A fitted model's guesses for materials that may not exist

ML-r2SCAN, quasi-harmonic to first order run on Zn₃Cu₁₆PPd₄Pt₄ [Amm2, no. 38] finished: mean linear thermal expansion at 300 K by r2SCAN = 13.4 10⁻⁶/K
ML-r2SCAN, quasi-harmonic to first order run on Y3CuCl5 [Cmcm] finished: mean linear thermal expansion at 300 K by r2SCAN = 17.9 10⁻⁶/K
ML-r2SCAN, quasi-harmonic to first order run on Ca₂HfO₄ [Fd3̄m, no. 227] finished: mean linear thermal expansion at 300 K by r2SCAN = 6.8 10⁻⁶/K
ML-r2SCAN, quasi-harmonic to first order run on Na₁₁ZrScP₂O₁₄ [C2/m, no. 12] finished: mean linear thermal expansion at 300 K by r2SCAN = 18.7 10⁻⁶/K
ML-DFT-r2SCAN run on HfMg₈TiPt₁₀ [R3m, no. 160] finished: mean linear thermal expansion at 300 K = 11.7 ppm/K
ML-r2SCAN, quasi-harmonic to first order run on CaPtTe [F4̄3m, no. 216] finished: mean linear thermal expansion at 300 K by r2SCAN = 14.8 10⁻⁶/K
ML-r2SCAN, quasi-harmonic to first order run on ZrTa₂GaC₂ [P6₃/mmc, no. 194] finished: mean linear thermal expansion at 300 K by r2SCAN = 6.1 10⁻⁶/K
ML-r2SCAN, quasi-harmonic to first order run on CaWCoSi₂ [I4̄m2, no. 119] finished: mean linear thermal expansion at 300 K by r2SCAN = 8.4 10⁻⁶/K
ML-DFT-r2SCAN run on Nb₂BiSbC₂ [R3̄m, no. 166] finished: mean linear thermal expansion at 300 K = 9.6 ppm/K
ML-r2SCAN, quasi-harmonic to first order run on Cu3P [I-43d] finished: mean linear thermal expansion at 300 K by r2SCAN = 17.2 10⁻⁶/K
ML-r2SCAN, quasi-harmonic to first order run on MgIr3Al2 [P4/mmm] finished: mean linear thermal expansion at 300 K by r2SCAN = 7.8 10⁻⁶/K
ML-r2SCAN, quasi-harmonic to first order run on Ru₅BGe₂ [I4/mmm, no. 139] finished: mean linear thermal expansion at 300 K by r2SCAN = 8.3 10⁻⁶/K
ML-r2SCAN, quasi-harmonic to first order run on Zr₄Sc₆CO₃ [P2₁/c, no. 14] finished: mean linear thermal expansion at 300 K by r2SCAN = 8.2 10⁻⁶/K
ML-r2SCAN+rVV10 run on YIn₃Te₆ [R3̄m, no. 166] finished: mean linear thermal expansion at 300 K = 11.8 ppm/K
ML-DFT-r2SCAN run on Pt₄N [Pm3̄m, no. 221] finished: mean linear thermal expansion at 300 K = 9.3 ppm/K
ML-r2SCAN, quasi-harmonic to first order run on NiPtO₃ [R3̄, no. 148] finished: mean linear thermal expansion at 300 K by r2SCAN = 6.3 10⁻⁶/K